Compound & Functional & Remark & Static dielectric constant \\
\hline
non-crystalline silicon-tellurium-selenium (23 at.% Si, 33 at.% Te and 44 at.% Se) & ML-r²SCAN & a learned potential made the glass & 9.7 \\
amorphous titanium-tantalum-tungsten (63 at.% Ti, 25 at.% Ta and 12 at.% W) & ML-r²SCAN & a learned potential made the glass & 17.8 \\
amorphous Hf75Ga25 oxide & ML-r²SCAN & a learned potential made the glass & 17.2 \\
amorphous Si61P30Ti9 oxide & ML-r²SCAN & a learned potential made the glass & 4.78 \\